Values estimated by a neural network for real and hypothetical materials (not simulated directly):

| Formula | Space group | Case | Theory | Remark | Result |
|---|---|---|---|---|---|
| KNH2SeO3 | P21/c | (101) surface | ML-r2SCAN+rVV10 | - | surface energy 0.30 J/m2 |
| interface between TiAl(101) and HfSiO4(101) | - | - | ML-r2SCAN+rVV10 with HSE06 band edges | - | electron barrier 2.83 eV |
| La5Sb4S | I4/m, #87 | (001) surface plane | ML-r2SCAN+rVV10 | - | work function 3.37 eV |
| Al0.0625Ga0.9375As0.4375Sb0.5625/InSb0.3125P0.6875 heterojunction on GaSb(110) | - | - | ML-HSE06 + spin-orbit coupling | this method failed a lab check | hole barrier from the first layer into the second 0.33 eV |
| TiTaAuH | Pm, #6 | - | ML-DFT (r2SCAN) | - | shear modulus 59 GPa |
| LaFePdSi2 | I-4m2, #119 | (1110) surface plane | ML-DFT (r2SCAN) | - | work function 3.63 eV |
| NbAlO4 | P-1, #2 | - | ML-PBE0 | - | electronic permittivity 3.67 |
| SrTmMgVO6 | Ama2 | - | ML-DFT (r2SCAN) | - | mean lattice thermal conductivity with one isotope of each element at 300 K by the Boltzmann equation in r2SCAN 3.4 W/(m K) |
| TlErS2(0001) covered by CuAlSe2(101) | - | - | ML-r2SCAN+rVV10 | this method failed a lab check | work of separation 0.27 J/m² |
| interface between Ag3In and GaN(10-10) | - | - | ML-DFT (r2SCAN) | - | interface energy 1.42 J/m² |
| LiAl6Sb6Br | P-3, #147 | - | ML-r2SCAN+rVV10 | - | hole mass 0.58 m_e |
| KNbO3/SrTi0.25Zr0.75O3 heterojunction on SrTiO3(001) | - | - | an ML model of a dielectric-dependent hybrid + spin-orbit coupling | this method failed a lab check | electron barrier from the first layer into the second 1.64 eV |
| Ca2Cu2Sn | C2/c | - | ML-r2SCAN+rVV10 | - | estimated band gap 0.00 eV |
| MnPdAu | I4mm, #107 | (100) surface plane | ML-DFT (r2SCAN) | - | work function 4.40 eV |
| Na3LaY2Te6 | C2, #5 | - | ML-r2SCAN+rVV10 | - | bulk modulus 33.0 GPa |
| CaSiSeO6 | P312 | - | ML-hybrid DFT (HSE06) | - | electronic permittivity 3.18 |